Ba2LuFeO6 in Fm-3m was studied in ML-r2SCAN+U, where its largest atomic moment equals 2.71 μB.
V2NiSb2O9 in C2/m was studied in ML-r2SCAN+U, where its largest atomic moment equals 1.74 μB.
Within ML-DFT-HSE06, BiSbReO6 in P21/c is found to have a largest atomic moment of 0.86 μB.
Within ML-r2SCAN+rVV10, YCo2As3 in I4/mmm is found to have a largest atomic moment of 0.76 μB.
GaCo2SnAu2 in C2 was studied in ML-DFT-r2SCAN, where its largest atomic moment equals 1.71 μB.
Li3CoN2 in Ia-3 was studied in ML-DFT-HSE06, where its largest atomic moment equals 2.03 μB.
La2CoP4 in Pm was studied in ML-DFT-r2SCAN, where its largest atomic moment equals 0.98 μB.
Sm2NiSnO6 in P21/c was studied in ML-DFT-r2SCAN (remark: 4f moments left out), where its largest atomic moment equals 1.66 μB.